Surrogate-model predictions for known or invented materials (not simulated directly).

an ML model of a dielectric-dependent hybrid with spin–orbit coupling gives PbTiO3/Sr0.5Pb0.5TiO3 on LaAl0.5In0.5O3(001) (remark: this method failed a lab check) an E_v(first layer) - E_v(second layer) of 0.08 eV.

an ML model of a dielectric-dependent hybrid with spin–orbit coupling predicts that the β-Al0.75In0.5Ga0.75O3–β-Ga0.5Al1.5O3 heterointerface, coherently strained to (001)-oriented β-Al1.5In0.5O3 (remark: this method failed a lab check) has an E_v(first layer) - E_v(second layer) of 0.42 eV.

an ML model of a dielectric-dependent hybrid with spin–orbit coupling predicts that the β-Ga1.75Al0.25O3–β-Ga2O3 heterointerface, coherently strained to (001)-oriented β-Al0.75Ga1.25O3 (remark: this method failed a lab check) has an E_v(first layer) - E_v(second layer) of -0.01 eV.

an ML model of a dielectric-dependent hybrid with spin–orbit coupling gives β-Al0.5In0.5GaO3/β-Al0.25In0.5Ga1.25O3 on β-Al0.25Ga1.75O3(001) (remark: this method failed a lab check) an E_v(first layer) - E_v(second layer) of 0.03 eV.